# Estimates from a network trained on simulations for materials that may not exist (not first-principles results)

When MoZr on top of a-HfSiO4 is calculated with ML-r2SCAN (remark: a learned potential made the glass; this method failed a lab check), the Φm,eff is 3.94 eV.
We ran ML-r2SCAN+rVV10 on WSSe (2L) (remark: this method failed a lab check) and found that its interlayer separation energy is 0.353 J m⁻².
When TbInF4 (Pmc21) is calculated with ML-r2SCAN, the effective mass (holes) is 1.85 m_0.
We ran ML-r2SCAN+rVV10 on C4 Ge1 Mn2 Y4 (I4/mmm, tetragonal) and found that its predicted VBM–CBM gap is 0.00 eV.
When a VZn3/InAlAs2 (001) Schottky contact is calculated with ML-r2SCAN with HSE06 band edges (remark: this method failed a lab check), the Ec − EF at the interface is 0.61 eV.
We ran ML-r2SCAN on amorphous La0.55Si0.24Zr0.21OxNy (N/(N+O) = 0.43) (remark: a learned potential made the glass) and found that its static relative permittivity εr is 23.6.
When B5 Ba3 Be2 H1 O13 (Cm, monoclinic) is calculated with ML-r2SCAN, the electron effective mass m* is 0.66 m_0.
We ran an ML model of the study of adsorption in HSE06+D4 (starting from r2SCAN's structures) on the (100) surface plane of C13H8Cl2N6O2 (P-1, triclinic) and found that its OH adsorption energy (HSE06+D4) is 1.51 eV.
When As2 Ni2 Pa1 S6 Sc1 (C2/c, monoclinic) is calculated with ML-r2SCAN, the electron effective mass m* is 2.26 m_0.
When the KNbO3/BaSnO3 interface on PbTiO3(001) is calculated with an ML model of a dielectric-dependent hybrid with spin–orbit coupling (remark: this method failed a lab check), the VBM of KNbO3 relative to BaSnO3 is 0.50 eV.
We ran ML-r2SCAN, quasi-harmonic to first order on Co6 Ge1 Si2 (P-6m2, hexagonal) and found that its direction-averaged linear expansion coefficient αL(300 K) computed with the r2SCAN functional is 12.7 ×10⁻⁶ K⁻¹.
When the AlxGa1−xP (x = 0.0625)/InxAl1−xP (x = 0.3125) interface on GaAs(001) is calculated with ML-HSE06 with spin–orbit coupling (remark: this method failed a lab check), the CBM of In0.3125Al0.6875P relative to Al0.0625Ga0.9375P is -0.03 eV.
When Br1 H1 Rb2 S1 (P21/m, monoclinic) is calculated with ML-HSE06, the predicted VBM–CBM gap is 4.57 eV.
We ran ML-r2SCAN on a neutral missing O atom in Ba1 O6 Si1 U1 (P312, trigonal) (oxygen chemical potential at its upper limit) and found that its E_f is 3.83 eV.
When F substituting for S in MgZn3S4 (magnesium zinc sulfide) (P-43m, cubic) (at the defect's most favorable μ limit) is calculated with ML-r2SCAN with HSE06 band edges (remark: further charges may be stable), the ΔHf (EF = E_VBM + Eg/2) is 1.32 eV.
We ran ML-r2SCAN+rVV10 on LaScAg2Te4 (lanthanum scandium silver telluride) (P-1, triclinic) and found that its electron effective mass m* is 0.82 m_0.
We ran ML-r2SCAN with HSE06 band edges on a BaSi6/BP (001) Schottky contact (remark: this method failed a lab check) and found that its Ec − EF at the interface is 1.07 eV.
When rhombohedral RbTbS2 (0001) with a tetragonal Pd4S (110) overlayer is calculated with ML-r2SCAN+rVV10 (remark: this method failed a lab check), the work of interfacial separation is 0.74 J m⁻².
When amorphous Si0.76K0.12Ge0.12O1.82 is calculated with ML-r2SCAN+rVV10 (remark: a learned potential made the glass), the modulus of elasticity is 53 GPa.
We ran ML-r2SCAN+rVV10 with HSE06 band edges on cubic SrZrO3 (100) with a rhombohedral NaInSe2 (10-14) overlayer and found that its VBM of NaInSe2 relative to SrZrO3 is 1.32 eV.
When the a-Hf0.9Si0.1O1.45N0.36/3C-SiC interface is calculated with ML-r2SCAN with hybrid band edges (remark: a learned potential made the glass; this method failed a lab check), the conduction band offset (barrier for electrons) is 2.06 eV.
When K2 Na1 O8 P2 Pr1 (P-3m1, trigonal) is calculated with ML-r2SCAN (remark: without LO-TO splitting), the highest optical phonon frequency at Γ is 1148 cm-1.
We ran ML-r2SCAN on O12 Sb1 Sc2 Sr4 Ta1 (P-1, triclinic) (remark: without LO-TO splitting) and found that its highest optical phonon frequency at Γ is 825 cm-1.
When a vanadium antisite on the Ca site in Ca5VP4 (calcium vanadium phosphide) (P1, triclinic) (at the defect's most favorable μ limit) is calculated with ML-r2SCAN with HSE06 band edges (remark: further charges may be stable), the ΔHf (EF = E_VBM + Eg/2) is 1.38 eV.
When the (0001) surface of Y2Rh3PdIn2 (P3m1) is calculated with ML-r2SCAN+rVV10, the E_surf is 1.52 J m⁻².
When the KTaO3/NaSbO3 interface on PrScO3(001) is calculated with an ML model of a dielectric-dependent hybrid with spin–orbit coupling (remark: this method failed a lab check), the VBM of KTaO3 relative to NaSbO3 is 0.36 eV.
When the SrZrO3/KxAg1−xSbO3 (x = 0.5) interface on CaHfO3(001) is calculated with an ML model of a dielectric-dependent hybrid with spin–orbit coupling (remark: this method failed a lab check), the VBM of SrZrO3 relative to K0.5Ag0.5SbO3 is -0.87 eV.
We ran ML-r2SCAN+rVV10 on anti-Ruddlesden–Popper Ca4Bi2O (001) with a cubic BaNbO3 (100) overlayer (remark: this method failed a lab check) and found that its work of interfacial separation is 1.19 J m⁻².
When a neutral missing Pd atom in NiPd2Si3 (nickel palladium silicide) (P21/c, monoclinic) (palladium chemical potential at its upper limit) is calculated with ML-r2SCAN, the E_f is 1.97 eV.
When Na2FeGaO4 (P-3m1) is calculated with ML-r2SCAN+U, the electron effective mass m* is 5.0 m_0.
We ran ML-r2SCAN, averaged at 300 K, over all directions on CaMgSi2Ag4O8 (P1) and found that its direction-averaged hole mass is 3.5 m_0.
We ran ML-PBEsol+U on Ni2Al6O11 (nickel aluminum oxide) (P1, triclinic) and found that its static k value is 9.9.